Estimates, from a fitted model

For each compound: ML-estimated highest phonon frequency [meV]; ML-estimated bulk modulus K [GPa]; ML-estimated volume per atom [Å³]; ML-estimated melting point [K]; ML-estimated Debye temperature [K]
LaAlSn 38, 68, 26.4, 1682, 360
GdS₄Ta 50, 73, 21.5, 1621, 260
TaIn₂ 25, 96, 21.7, 1381, 240
LiCoAs2 44, 72, 15.22, 1126, 320
K2TeO3Se 88, 24.3, 21.2, 861, 220
Ba₂CoPO₆ 120, 88, 14.27, 1665, 350
LiPCoHO₅ 300, 85, 9.15, 1094, 560
K₃ErP₂O₈ 140, 55, 14.62, 1589, 400